* La2O3 [#164], Ni_La center, at the defect's most favorable μ limit: ML-r2SCAN with HSE06 band edges (remark: further charges may be stable) defect formation energy with EF halfway between the VBM and CBM 1.38 eV
* CaGe7P10 [#1], V_Ca center, at the defect's most favorable μ limit: ML-r2SCAN with HSE06 band edges (remark: further charges may be stable) defect formation energy with EF halfway between the VBM and CBM 1.31 eV
* MgSn(BO3)2 [R-3], Cr on Mg's site, in the growth that favours it most: ML-r2SCAN with HSE06 band edges (remark: further charges may be stable) defect formation energy with EF halfway between the VBM and CBM -0.09 eV
* cubic Mg3N2, Sm on Mg's site, in the growth that favours it most: ML-r2SCAN with HSE06 band edges (remark: further charges may be stable) defect formation energy with EF halfway between the VBM and CBM 0.70 eV